Rough figures, taken from calculations and perturbed at random

With approximate HSE06, we obtain for substitutional Si on the Al site paired with an As monovacancy (Si<sub>Al</sub>–V<sub>As</sub>) in zinc-blende AlAs (F-43m, #216) (remark: Si_Al–v_As can rearrange into a lower defect) a (0/-1) level relative to the valence band maximum of 1.66 eV. With approximate HSE06, we obtain for a H interstitial (H<sub>i</sub>) in C-type Sc<sub>2</sub>O<sub>3</sub> a (+1/-1) level relative to the valence band maximum of 3.97 eV. Calculations on migration of the Br interstitial in orthorhombic YF<sub>3</sub> (-1 charge state) with approximate HSE06 yield a migration energy in the (1 0 0) plane of 1.33 eV. With approximate HSE06, we obtain for Hf on Al's site next to a vacancy of Al in wurtzite AlN (P63mc) (remark: v_Al can rearrange into a lower defect) a binding energy of the complex (positive means attraction) for (Hf<sub>Al</sub>–V<sub>Al</sub>)<sup>×</sup> from Hf<sub>Al</sub><sup>•</sup> + V<sub>Al</sub>′ of 1.2 eV. With approximate HSE06, we obtain for substitutional Al on the Ga site paired with substitutional Be on the Ga site (Al<sub>Ga</sub>–Be<sub>Ga</sub>) in hexagonal GaN a binding energy of the complex (positive means attraction) for neutral pair from neutral constituents of -0.42 eV. Calculations on an O self-interstitial paired with an O self-interstitial (O<sub>i</sub>–O<sub>i</sub>) in monoclinic ordered Hf<sub>0.5</sub>Zr<sub>0.5</sub>O<sub>2</sub> (Pc, #7) (an ordered alloy) with approximate HSE06 (remark: O_i–O_i(-4) may not be converged) yield a binding energy of the complex (positive means attraction) for Fermi energy at the conduction band edge of 0.54 eV. With approximate r2SCAN, we obtain for migration of the As<sub>Si</sub>–V<sub>Si</sub> pair in 4H-SiC (-2 charge state, unpaired electrons: 1) a migration energy in the (0 0 1) plane of 2.95 eV. Calculations on substitutional Mo on the In site paired with substitutional N on the O site (Mo<sub>In</sub>–N<sub>O</sub>) in bixbyite In<sub>2</sub>O<sub>3</sub> (Ia-3, #206) with approximate HSE06 (remark: the host may rearrange around Mo_In–N_O(+4)) yield a binding energy of the complex (positive means attraction) for (Mo<sub>In</sub>–N<sub>O</sub>)<sup>••••</sup> from Mo<sub>In</sub><sup>•••</sup> + N<sub>O</sub><sup>•</sup> of -0.37 eV. Calculations on substitutional As paired with a Si self-interstitial (As<sub>Si</sub>–Si<sub>i</sub>) in diamond cubic Si (Fd-3m, #227) with approximate HSE06 (remark: As_Si–Si_i(-1) has rearranged away from the named sites) yield a binding energy of the complex (positive means attraction) for (As<sub>Si</sub>–Si<sub>i</sub>)′ from As<sub>Si</sub><sup>•</sup> + Si<sub>i</sub>′ + e⁻ of 1.37 eV. Calculations on Ca on Hf's site next to Ca on Hf's site in monoclinic HfO2 (P21/c) with approximate HSE06 (remark: the host may rearrange around Ca_Hf–Ca_Hf(0); the host may rearrange around Ca_Hf(0)) yield a binding energy of the complex (positive means attraction) for neutral pair from neutral constituents of 0.29 eV. Calculations on substitutional C on the Si site paired with substitutional Ga on the Si site (C<sub>Si</sub>–Ga<sub>Si</sub>) in α-quartz SiO<sub>2</sub> with approximate HSE06 yield a binding energy of the complex (positive means attraction) for (C<sub>Si</sub>–Ga<sub>Si</sub>)<sup>×</sup> from C<sub>Si</sub><sup>×</sup> + Ga<sub>Si</sub><sup>×</sup> of 1.41 eV. With approximate HSE06, we obtain for substitutional Mg on the Ga site paired with substitutional S on the O site (Mg<sub>Ga</sub>–S<sub>O</sub>) in monoclinic Ga<sub>2</sub>O<sub>3</sub> a binding energy of the complex (positive means attraction) for neutral pair from neutral constituents of 0.87 eV. With approximate HSE06, we obtain for B on C's site next to interstitial H in C (Fd-3m) a binding energy of the complex (positive means attraction) for neutral pair from neutral constituents of 4.44 eV. Calculations on migration of the Ga<sub>Ti</sub>–V<sub>Ti</sub> pair in rock-salt TiN with approximate r2SCAN (remark: The lowest form has the vacancy as far from the guest as the definition allows, so they may repel, and be kept together only by the definition) yield a ΔE<sub>m</sub> for 3D migration of 4.37 eV. Calculations on migration of the N interstitial in zinc-blende GaSb (-1 charge state) with approximate r2SCAN (remark: r2SCAN's barrier changed by -0.35 eV from the smaller supercell to the larger, so it may not be converged in the cell's size; The final single points moved r2SCAN's barrier by +0.31 eV, so it depends on the k-points, or on which electronic state a run finds) yield a ΔE<sub>m</sub> for 3D migration of 0.98 eV. With approximate HSE06, we obtain for C on S's site next to Ta on Mo's site in 2H-MoS2 (P63/mmc) a binding energy of the complex (positive means attraction) for Fermi energy at the valence band edge of -0.37 eV.